ML-r2SCAN+U, with HSE06's ε∞ predicts that Ba₃Ti₂VO₈ (barium titanium vanadium oxide) (P3̄m1) has a static dielectric constant of 17.
ML-r2SCAN predicts that Hf₂O₉As₂ (C2/m) has a static dielectric constant of 10.
ML-r2SCAN and r2SCAN+rVV10 gives KLaCaSe₂S (Cmcm) a static dielectric constant of 12.
ML-r2SCAN+U and HSE06 gives Hf2MoO6 (P-1) a static dielectric constant of 20.
ML-r2SCAN and r2SCAN+rVV10 gives CsGdMgTe₃ (cesium gadolinium magnesium telluride) (R3) a static dielectric constant of 11.
ML-r2SCAN gives C₁₀H₆N₂O₄ (C2/c) a static dielectric constant of 4.5.
ML-r2SCAN+U, with HSE06's ε∞ predicts that GeTiO₃ (R3̄) has a static dielectric constant of 25.
ML-r2SCANh predicts that HoBi2O4Cl (P4/mmm) has a static dielectric constant of 23.
ML-r2SCANh gives GaBa₂SbO₆ (I4/m) a static dielectric constant of 19.
ML-r2SCAN+U and HSE06 gives Sr2SeFeO6 (P21/c) a static dielectric constant of 18.
ML-r2SCAN+U, with HSE06's ε∞ predicts that NiAs₂O₆ (Pbcn) has a static dielectric constant of 11.
ML-r2SCAN+U and HSE06 predicts that CoCrV4O12 (P1) has a static dielectric constant of 10.